Estimated by a model fitted to DFT

crystal  symmetry  case  functional  result
bixbyite Sc2O3  -  nearest-neighbour pair of a vacancy on the Sc sublattice and the Al-on-Sc substitution  surrogate HSE06  binding energy, neutral complex from neutral partners 0.61 eV
beta-Si3N4  P63/m  La_Si-V_N complex  surrogate HSE06  association energy for La_Si(+1) + v_N(+1) → La_Si–v_N(+2) 4.32 eV
monoclinic ZrO2  -  Ag on Zr's site next to interstitial O  ML-HSE06  fixed-charge binding energy for Ag_Zr(-1) + O_i(0) → Ag_Zr–O_i(-1) 1.01 eV
α-quartz SiO2  P3221  Te_O substitution beside niobium replacing a silicon atom  surrogate HSE06  stabilization energy of the pair in Nb_Si(+1) + Te_O(+1) → Nb_Si–Te_O(+2) 0.09 eV